Learned estimates of DFT results (not calculations)

With ML-r²SCAN+U, we obtain for MnBa3C2O9 in P-3m1 an electron effective mass of 1.47 mₑ.

With ML-HSE06 with spin-orbit coupling where it matters, over all directions, we obtain for CaBaSiS4 in P21/m an electron effective mass of 0.78 mₑ.

Calculations on Tl3GdS3 in P21/m with ML-r²SCAN+rVV10 yield an electron effective mass of 0.43 mₑ.

Calculations on Na3US4 in Cmmm with ML-DFT (r2SCAN) yield an electron effective mass of 9.5 mₑ.

Calculations on Ta3AsP6O24 in R3 with ML-DFT (r2SCAN) yield an electron effective mass of 6.1 mₑ.

With ML-r²SCAN+rVV10, we obtain for IrCs2F2I4 in I4/mmm an electron effective mass of 5.9 mₑ.

With ML-r²SCAN+rVV10, we obtain for Li2Ag4PbBr8 in P-3m1 an electron effective mass of 0.42 mₑ.

With ML-r²SCAN+rVV10, we obtain for Cu(C4H4S2)(SO2) in C2/c an electron effective mass of 12.8 mₑ.